Estimated by a model fitted to DFT

surrogate r²SCAN+rVV10 predicts that the strontium (111)–ruthenium dioxide (101) interface (remark: this method has passed no lab check, and failed one on pairs that react) has an ideal work of separation of 2.8 J/m2.

surrogate r²SCAN+rVV10 predicts that Fm-3m HoTe(100) on Fm-3m CaSe(100) (remark: this method failed a lab check: work of separation) has an ideal work of separation of 0.91 J/m2.

surrogate r²SCAN+rVV10 gives the MAX-phase Ti₂AlN (0001)/monoclinic niobium diarsenide (001) interface an ideal work of separation of 4.25 J/m2.

surrogate r²SCAN+rVV10 predicts that the orthorhombic CaTi₂O₄ (001)/cubic barium zirconate (110) interface (remark: this method failed a lab check: work of separation) has an ideal work of separation of 1.24 J/m2.

surrogate r²SCAN+rVV10 predicts that the rhombohedral bismuth (0001)/trigonal CaMg₂Sb₂ (0001) interface (remark: this method failed a lab check: work of separation) has an ideal work of separation of 0.57 J/m2.

surrogate r²SCAN+rVV10 gives the nickel (001)–diniobium carbide (011̄1) interface (remark: this method has passed no lab check, and failed one on pairs that react) an ideal work of separation of 4.24 J/m2.

surrogate r²SCAN+rVV10 gives the tetragonal TiGa₃ (001)/cubic hafnium carbide (100) interface an ideal work of separation of 2.2 J/m2.

surrogate r²SCAN+rVV10 gives the bcc chromium (100)/γ′-Cu₃Al (021) interface an ideal work of separation of 2.74 J/m2.

surrogate r²SCAN+rVV10 gives the cubic rubidium hydride (110)/orthorhombic YCuS₂ (100) interface an ideal work of separation of 0.63 J/m2.

surrogate r²SCAN+rVV10 gives the trigonal calcium iodide (0001)/orthorhombic silver copper sulfide (001) interface an ideal work of separation of 0.23 J/m2.

surrogate r²SCAN+rVV10 predicts that Co(0001) on Ta2O5(110) (B-type pentoxide structure) (remark: this method failed a lab check: a work of adhesion's change between two substrates) has an ideal work of separation of 1.24 J/m2.

surrogate r²SCAN+rVV10 predicts that the cubic YbHg (100)/tetragonal strontium peroxide (001) interface (remark: this method failed a lab check: work of separation) has an ideal work of separation of 7.38 J/m2.

surrogate r²SCAN+rVV10 gives P6/mmm HfB2(0001) on Pm-3m ScAl3(110) an ideal work of separation of 3.61 J/m2.

surrogate r²SCAN+rVV10 gives the hcp osmium (0001)/trigonal silica (101̄1) interface (remark: this method failed a lab check: work of separation) an ideal work of separation of 2.55 J/m2.

surrogate r²SCAN+rVV10 gives the monoclinic Pd₇Se₂ (001)/C15 NdPt₂ (100) interface an ideal work of separation of 3.34 J/m2.

surrogate r²SCAN+rVV10 gives P4/mbm Ta3B2(110) on P63/m Nb3S4(11-20) an ideal work of separation of 3.14 J/m2.

surrogate r²SCAN+rVV10 predicts that the fcc silver (100)/trigonal zirconium ditelluride (0001) interface has an ideal work of separation of 0.92 J/m2.

surrogate r²SCAN+rVV10 gives the cubic trimolybdenum silicide (110)/orthorhombic zinc monoantimonide (010) interface (remark: this method failed a lab check: work of separation) an ideal work of separation of 3.2 J/m2.

surrogate r²SCAN+rVV10 predicts that the hexagonal Nb₃Te₄ (101̄0)/tetragonal copper zinc germanium sulfide (001) interface (remark: this method failed a lab check: work of separation) has an ideal work of separation of 0.92 J/m2.

surrogate r²SCAN+rVV10 predicts that P63/mmc Re(0001) on Fm-3m VH2(111) has an ideal work of separation of 4.19 J/m2.

surrogate r²SCAN+rVV10 predicts that Ba(110) on TiO2(101) (rutile structure) (remark: this method failed a lab check: a work of adhesion's change between two substrates) has an ideal work of separation of 1.66 J/m2.

surrogate r²SCAN+rVV10 gives the Mn5Si3-type Y₅Si₃ (101̄0)/cubic LiZn (100) interface an ideal work of separation of 1.7 J/m2.

surrogate r²SCAN+rVV10 gives the tetragonal Mo₃B₂ (201)/orthorhombic lanthanum yttrium oxide (001) interface (remark: this method failed a lab check: work of separation) an ideal work of separation of 2.29 J/m2.

surrogate r²SCAN+rVV10 predicts that the wurtzite-derived Zn₂PN₃ (100)/orthorhombic AlGaN₂ (100) [wurtzite (11-20)] interface has an ideal work of separation of 4.06 J/m2.

surrogate r²SCAN+rVV10 gives the orthorhombic Hf₃AlN (001)/antiperovskite Ti₃AlN (100) interface an ideal work of separation of 3.5 J/m2.

surrogate r²SCAN+rVV10 gives P42/mnm RuO2(101) on P-6m2 NbN(10-10) an ideal work of separation of 1.14 J/m2.

surrogate r²SCAN+rVV10 predicts that R3m InSe(0001) on P63/mmc LaSeF(0001) has an ideal work of separation of 0.33 J/m2.

surrogate r²SCAN+rVV10 predicts that the monoclinic titanium trisulfide (001)/cubic sodium selenide (111) interface has an ideal work of separation of 0.29 J/m2.

surrogate r²SCAN+rVV10 gives the tetragonal Ca₄As₂O (001)/rhombohedral thorium(IV) nitride (0001) interface an ideal work of separation of 0.93 J/m2.

surrogate r²SCAN+rVV10 predicts that the cubic MgAg (110)/trigonal lanthanum oxide (0001) interface (remark: this method failed a lab check: work of separation) has an ideal work of separation of 1.04 J/m2.

surrogate r²SCAN+rVV10 gives the iridium (001)–yttrium orthoaluminate (001) interface (remark: this method failed a lab check: a work of adhesion's change between two substrates) an ideal work of separation of 1.91 J/m2.

surrogate r²SCAN+rVV10 predicts that the calcium (111)–palladium silicide (0001) interface (remark: this method has passed no lab check, and failed one on pairs that react) has an ideal work of separation of 2.25 J/m2.